Rough figures, taken from calculations and perturbed at random

We ran approximate HSE06 on a nearest-neighbor pair of a V_Zn vacancy and Na substituting for Zn in wurtzite ZnO and found that its depth of the -2/-3 level below the CBM is 0.45 eV.
We ran approximate HSE06 on Al substituting for Ga in the first coordination shell of N occupying one O site in beta-Ga2O3 (space group C2/m) (remark: Al_Ga–N_O(+4) has rearranged away from the named sites; the host may rearrange around Al_Ga–N_O(+4)) and found that its binding energy (positive if they attract) (Al_Ga(0) + N_O(+4) → Al_Ga–N_O(+4)) is -0.01 eV.
When a single Zr atom replacing Al in the first coordination shell of the Be_Al substitutional defect in wurtzite AlN is calculated with approximate HSE06, the stabilization energy of the pair in Be_Al(-1) + Zr_Al(+1) → Be_Al–Zr_Al(0) is 0.77 eV.
When F on O's site next to Sc on Hf's site in polar orthorhombic HfO2 is calculated with approximate HSE06, the binding energy for F_O(+1) + Sc_Hf(-1) → F_O–Sc_Hf(0) is 0.89 eV.
We ran approximate r2SCAN on lithium migration by the interstitial mechanism in BN (space group P63/mmc) (hexagonal, charge +1) and found that its migration barrier (within the (0 0 1) plane) is 0.94 eV.
When a W atom occupying an In site paired with a F atom at an interstitial site in crystalline InGaZnO4, with Ga and Zn ordered in rows is calculated with approximate HSE06 (remark: W_In(+3) may not be converged; F_i can rearrange into a lower defect), the pair binding energy for a Fermi level at mid-gap is 1.74 eV.
When C occupying one Si site in the first coordination shell of the Cl_i defect in diamond cubic Si (space group Fd-3m) is calculated with approximate HSE06 (remark: the host may rearrange around C_Si–Cl_i(0)), the (+1/0) level measured from the valence band maximum is 0.88 eV.
We ran approximate HSE06 on a complex of Cl on the C site and P on the Si site in 4H-SiC (space group P63mc) and found that its (0/-1) level measured from the valence band maximum is 3.31 eV.
We ran approximate HSE06 on the Ta_W substitutional defect adjacent to a vacancy left by a missing W atom in 2H-WS2 (space group P63/mmc) and found that its neutral complex dissociation energy is -0.04 eV.
When the Mg-on-Zr substitution in the first coordination shell of Mg substituting for Zr in baddeleyite (ZrO2) is calculated with approximate HSE06, the binding energy for Mg_Zr(-2) + Mg_Zr(0) → Mg_Zr–Mg_Zr(-2) is 0.45 eV.
When the O_N-V_Si complex in Si2N2O (space group Cmc21) is calculated with approximate HSE06 (remark: O_N–v_Si can rearrange into a lower defect), the thermodynamic +1/0 level above the valence band is 0.8 eV.
We ran approximate HSE06 on the N_O substitutional defect as a nearest neighbour of Y at a site normally held by Hf in Hf0.5Zr0.5O2 in hafnia's polar orthorhombic form, with Hf and Zr in alternate (001) planes (remark: the host may rearrange around N_O–Y_Hf(+4); N_O–Y_Hf(+4) may not be converged) and found that its +4/+3 thermodynamic level below the CBM is 4.7 eV.
When Zr_i [+2] in Y2O3 (bixbyite) is calculated with approximate HSE06 (remark: If the spin changes on the way, to 2 unpaired electrons, the barrier in r2SCAN could be as low as 2.01 eV; If the spin changes on the way, to 2 unpaired electrons, the barrier in HSE06 could be as low as 1.94 eV), the migration enthalpy (in all three dimensions) is 1.67 eV.
When interstitial Ag diffusion in SnO2 (space group P42/mnm) (rutile, charge +1) is calculated with approximate HSE06, the energy barrier for diffusion (excluding formation) (along [0 0 1]) is 0.39 eV.
When mobile interstitial F in charge state +1 in GeO2 (rutile) is calculated with approximate HSE06, the migration enthalpy (along [1 -1 0]) is 2.42 eV.
When a nearest-neighbor pair of O on the S site and a C atom occupying a S site in bulk 2H-MoS2 is calculated with approximate HSE06 (remark: C_S–O_S(0) has its parts in two layers), the binding energy in the neutral charge state is 0.1 eV.
When Zn substituting for Al and the Y-on-Al substitution on neighbouring sites in α-Al2O3 is calculated with approximate HSE06, the transition level above valence band (+1/0) is 0.63 eV.
We ran approximate HSE06 on the Cd_Ga-V_Ga pair in wurtzite GaN (space group P63mc) (remark: Cd_Ga–v_Ga(+2) can rearrange into a lower defect; the host may rearrange around Cd_Ga–v_Ga(+2); Cd_Ga–v_Ga(+1) can rearrange into a lower defect; the host may rearrange around Cd_Ga–v_Ga(+1); Cd_Ga–v_Ga can rearrange into a lower defect) and found that its CBM-referenced depth of ε(+2/+1) is 2.81 eV.
We ran approximate HSE06 on C on O's site next to W on In's site in bixbyite In2O3 (space group Ia-3) (remark: the host may rearrange around C_O–W_In(+8); C_O–W_In(+8) may not be converged; C_O–W_In(+7) has rearranged away from the named sites; the host may rearrange around C_O–W_In(+7); C_O–W_In(+7) may not be converged; a level of C_O–W_In may be missing) and found that its position of the +8/+7 level above the VBM is 0.41 eV.
When a single S atom replacing O adjacent to substitutional Zr on the Si site in low quartz (SiO2) is calculated with approximate HSE06, the E_B (neutral) is 0.45 eV.